Machine-learning estimates, not calculations

Task: estimate the ML-HSE06 result for the Al_Zr-Ba_Zr complex in HfZrO4 (space group Pc) (an ordered alloy).
Answer: binding energy (attraction positive) for Al_Zr(-1) + Ba_Zr(-2) → Al_Zr–Ba_Zr(-3) 0.35 eV

Task: estimate the ML-HSE06 result for Hf on Si's site next to interstitial Fe in beta-Si3N4 (space group P63/m).
Answer: binding energy (Fermi level at mid-gap) 0.39 eV

Task: estimate the estimated HSE06 result for a nearest-neighbor pair of a H_i interstitial and molybdenum substituting for zinc in wurtzite ZnO.
Answer: energy released by the reaction Mo_Zn(+1) + H_i(+1) + e⁻ → Mo_Zn–H_i(+1) -0.06 eV

Q: What does surrogate HSE06 give for a nearest-neighbor pair of a Zn atom occupying a Ga site and W on the Ga site in zinc-blende GaP?
A: The binding energy with the Fermi level at the valence band's top is 0.67 eV.

Q: What does ML-HSE06 give for Li on Ce's site next to interstitial H in ceria (CeO2) (space group Fm-3m)?
A: The binding energy (positive if they attract) (between neutral defects) is 3.4 eV.

Task: estimate the ML-predicted HSE06 result for substitutional Li on the Si site with C at a site normally held by O as its nearest neighbour in α-quartz SiO2.
Answer: binding energy with the Fermi level at mid-gap 4.55 eV

Q: What does estimated HSE06 give for Y on the Al sublattice paired with the Ga-on-O substitution at nearest-neighbour distance in rhombohedral LaAlO3 (space group R-3c)?
A: The neutral-state association energy is 0.45 eV.

Q: What does ML-predicted HSE06 give for the 1NN complex of an interstitial O atom with one Se atom in place of a host O atom in β-Ga2O3?
A: The binding energy with pair and constituents neutral is 0.38 eV.

Task: estimate the ML-predicted HSE06 result for the Mg_Cu-Si_O pair in cuprite Cu2O.
Answer: binding energy (positive if they attract) (Fermi level at the valence band's top) 0.2 eV

Q: What does estimated HSE06 give for a single Ti atom replacing W and substitutional Re on the W site side by side in bulk 2H-WSe2?
A: The binding energy (positive if they attract) (Re_W(+1) + Ti_W(-2) → Re_W–Ti_W(-1)) is 0.81 eV.

Q: What does estimated HSE06 give for an interstitial F atom and interstitial Fe on neighbouring sites in wurtzite GaN?
A: The binding energy (positive if they attract) (F_i(-1) + Fe_i(+1) → F_i–Fe_i(0)) is 0.95 eV.

Task: estimate the ML-HSE06 result for the Co interstitial next to one C atom in an interstitial position in Si-I.
Answer: binding energy (positive if they attract) (Fermi level at mid-gap) 1.04 eV

Q: What does ML-estimated HSE06 give for Ta on the B site paired with Zn substituting for B in bulk hexagonal BN?
A: The binding energy of the +1 complex is 2.22 eV.

Q: What does surrogate HSE06 give for Ca substituting for Si adjacent to substitutional Cl on the O site in ZrSiO4 (space group I41/amd)?
A: The binding energy in the neutral charge state is 5.53 eV.

Q: What does surrogate HSE06 give for I at a N site next to a Si vacancy in sinoite (Si2N2O)?
A: The association energy for I_N(+2) + v_Si(-2) → I_N–v_Si(0) is 6.41 eV.

Task: estimate the estimated HSE06 result for a complex of substitutional ruthenium on the carbon sublattice and a hydrogen interstitial in diamond (C).
Answer: binding energy in the neutral charge state 2.39 eV

Q: What does ML-predicted HSE06 give for an O interstitial beside a Zn atom occupying a Zr site in m-ZrO2?
A: The association energy for Zn_Zr(-2) + O_i(0) → Zn_Zr–O_i(-2) is 0.47 eV.

Task: estimate the ML-predicted HSE06 result for an extra, interstitial fluorine atom paired with interstitial nitrogen in monoclinic HfO2.
Answer: complex binding energy for total charge -4 -0.1 eV

Q: What does estimated HSE06 give for the 1NN complex of interstitial O with the H interstitial in bulk 2H-WS2?
A: The energy lowering upon pairing, H_i(-1) + O_i(0) → H_i–O_i(-1) is 1.52 eV.

Q: What does estimated HSE06 give for a single Te atom replacing O directly beside the Al interstitial in sapphire (Al2O3)?
A: The binding energy (positive if they attract) (Fermi level at the conduction band's bottom) is 1.12 eV.

Q: What does ML-estimated HSE06 give for Se at a F site paired with an extra, interstitial Mn atom in fluorite CaF2?
A: The fixed-charge binding energy (q = +1) is 2.05 eV.

Q: What does surrogate HSE06 give for a nearest-neighbor pair of Ta in place of one Ge atom and Ga at a Ge site in diamond-cubic Ge?
A: The binding energy of the neutral pair is 1.18 eV.

Q: What does estimated HSE06 give for a Be atom at an interstitial site beside Cl at an O site in bixbyite Y2O3?
A: The charge-conserving binding energy for Cl_O(+1) + Be_i(0) → Cl_O–Be_i(+1) is 0.29 eV.

Q: What does estimated HSE06 give for the nearest-neighbour pair of Be occupying one Cd site and the Ag-on-Cd substitution in zinc-blende CdTe (space group F-43m)?
A: The binding energy evaluated at the conduction band's bottom is 0.05 eV.